Machine-learning estimates, not calculations

Q: What does estimated HSE06 give for the C_Al substitutional defect directly beside a single C atom replacing Al in wurtzite AlN?
A: The binding energy for all-neutral constituents is 3.4 eV.

Q: What does ML-predicted HSE06 give for tin in place of one boron atom beside iron substituting for boron in bulk hexagonal BN?
A: The defect-pair binding energy for Fe_B(-1) + Sn_B(-1) → Fe_B–Sn_B(-2) is 0.02 eV.

Task: estimate the ML-HSE06 result for a fluorine atom occupying an oxygen lattice site next to the vanadium interstitial in α-alumina.
Answer: binding energy ((F$_{\mathrm{O}}$-vanadium$_{\mathrm{i}}$)$^{1-}$ from F$_{\mathrm{O}}^{1-}$ + vanadium$_{\mathrm{i}}^{0}$, energy released on pairing) 2.06 eV

Task: estimate the ML-estimated HSE06 result for the B_Sn-Ga_Sn pair in rutile SnO2.
Answer: fixed-charge binding energy (q = -2) -0.24 eV

Task: estimate the ML-estimated HSE06 result for interstitial H next to interstitial vanadium (V, which isn't a vacancy) in β-Ga2O3 in C2/m.
Answer: pairing energy (Fermi energy at mid-gap, positive = bound) -0.59 eV

Q: What does ML-predicted HSE06 give for the nearest-neighbour configuration of the Ta_Hf substitutional defect and the Cu_i defect in monoclinic HfO2?
A: The fixed-charge binding energy for Ta_Hf(+1) + Cu_i(+1) → Ta_Hf–Cu_i(+2) is -0.05 eV.

Task: estimate the ML-predicted HSE06 result for Pt on C's site next to interstitial C in diamond.
Answer: complex binding energy for total charge 0 4.2 eV

Q: What does surrogate HSE06 give for the nearest-neighbour configuration of one Zn atom in place of a host Si atom and the Ge vacancy in zinc-blende SiGe (an ordered alloy)?
A: The stabilization energy of the pair in Zn_Si(-1) + v_Ge(0) → Zn_Si–v_Ge(-1) is 1.35 eV.

Q: What does surrogate HSE06 give for the nearest-neighbour pair of substitutional Y on the Zn site and C on the O sublattice in wurtzite ZnO?
A: The charge-conserving binding energy for C_O(+4) + Y_Zn(+1) → C_O–Y_Zn(+5) is -1.38 eV.

Q: What does estimated HSE06 give for Sc on Si's site next to interstitial Cl in 4H-SiC in P63mc?
A: The binding energy of the pair in charge state +1 is 0.97 eV.

Q: What does ML-HSE06 give for an extra Cl atom between lattice sites and the C_O substitutional defect on neighbouring sites in rutile TiO2?
A: The binding energy (positive if they attract) (C_O(-1) + Cl_i(0) → C_O–Cl_i(-1)) is 0.59 eV.

Q: What does surrogate HSE06 give for interstitial H next to interstitial Na in rutile GeO2 in P42/mnm?
A: The binding energy (Fermi level at the conduction band's bottom) is 0.08 eV.

Task: estimate the estimated HSE06 result for Be occupying one Y site adjacent to the Cu_Y substitutional defect in cubic Y2O3.
Answer: binding energy in the neutral charge state 1.25 eV

Task: estimate the ML-estimated HSE06 result for Br on O's site next to Li on Zn's site in crystalline InGaZnO4, with Ga and Zn ordered in rows.
Answer: binding energy (positive if they attract) (Br_O(+2) + Li_Zn(+1) → Br_O–Li_Zn(+3)) 1.52 eV

Q: What does ML-predicted HSE06 give for a complex of a single Al atom replacing Mo and the W-on-Mo substitution at nearest-neighbour separation in 2H-MoS2 in P63/mmc?
A: The binding energy (positive if they attract) (Al_Mo(-3) + W_Mo(0) → Al_Mo–W_Mo(-3)) is -0.17 eV.

Q: What does ML-HSE06 give for Si on P's site next to Sn on In's site in zinc-blende InP?
A: The binding energy of the complex formed via Si_P(-1) + Sn_In(+1) → Si_P–Sn_In(0) is 0.6 eV.

Task: estimate the ML-predicted HSE06 result for La on B's site next to Te on As's site in cubic BAs.
Answer: complex binding energy, La_B(0) + Te_As(+1) → La_B–Te_As(+1) 0.05 eV

Q: What does ML-HSE06 give for a Co_i interstitial beside substitutional In on the Sc sublattice in bixbyite Sc2O3?
A: The binding energy (positive if they attract) (In_Sc(0) + Co_i(+3) → In_Sc–Co_i(+3)) is 0.16 eV.

Task: estimate the ML-HSE06 result for Al on Zr's site next to Sr on Hf's site in HfZrO4 in Pc (an ordered alloy).
Answer: binding energy (positive if they attract) (Al_Zr(-1) + Sr_Hf(-2) → Al_Zr–Sr_Hf(-3)) 0.04 eV

Q: What does ML-estimated HSE06 give for the C_O-H_i pair in ceria (CeO2) in Fm-3m?
A: The binding energy, neutral complex from neutral partners is 1.85 eV.

Q: What does surrogate HSE06 give for an Y atom occupying a Si site beside an O atom occupying a N site in β-Si3N4?
A: The neutral complex dissociation energy is 5.23 eV.

Q: What does surrogate HSE06 give for Cl on the N site beside B on the Ga site in wurtzite GaN?
A: The binding energy with pair and constituents neutral is 1.26 eV.

Task: estimate the ML-estimated HSE06 result for the Ga_Zr-V_O complex in zircon, ZrSiO4.
Answer: energy lowering upon pairing, Ga_Zr(-1) + v_O(-1) → Ga_Zr–v_O(-2) 1 eV

Task: estimate the ML-predicted HSE06 result for a nearest-neighbor pair of I substituting for O and Ga substituting for Si in α-quartz SiO2.
Answer: energy gain upon Ga_Si(0) + I_O(+2) → Ga_Si–I_O(+2) 3.04 eV

Task: estimate the ML-predicted HSE06 result for the Y-on-Si substitution with a vacancy left by a missing O atom as its nearest neighbour in hafnon (HfSiO4).
Answer: binding energy of the +2 complex 2.32 eV

Q: What does ML-predicted HSE06 give for an extra Fe atom between lattice sites in the first coordination shell of As on the Si sublattice in diamond cubic Si?
A: The charge-conserving binding energy for As_Si(+1) + Fe_i(+1) → As_Si–Fe_i(+2) is -0.45 eV.

Q: What does ML-predicted HSE06 give for the Ta_W-Ti_W pair in 2H-WSe2 in P63/mmc?
A: The complex binding energy for total charge -2 is -0.51 eV.

Task: estimate the surrogate HSE06 result for an extra N atom between lattice sites and a single N interstitial on neighbouring sites in In0.5Ga0.5As, with In and Ga in alternate (001) planes (the real alloy is mostly random).
Answer: Fermi-level-dependent binding energy at the conduction band's bottom 1.64 eV

Task: estimate the ML-predicted HSE06 result for substitutional Li on the Zr site next to Re at a site normally held by Zr in monoclinic ZrO2.
Answer: fixed-charge binding energy for Li_Zr(0) + Re_Zr(+3) → Li_Zr–Re_Zr(+3) 0.33 eV

Q: What does ML-predicted HSE06 give for the Fe_Ti-Zr_Sr pair in tetragonal SrTiO3?
A: The binding energy (positive if they attract) (Fe_Ti(0) + Zr_Sr(+2) → Fe_Ti–Zr_Sr(+2)) is 0.14 eV.

Task: estimate the surrogate HSE06 result for Be in place of one Ca atom paired with Ta on the Ca site in cubic CaF2.
Answer: neutral complex dissociation energy 0.81 eV

Task: estimate the surrogate HSE06 result for the F_As-F_As complex in zinc-blende GaAs.
Answer: energy gain upon F_As(0) + F_As(+2) → F_As–F_As(+2) 1.17 eV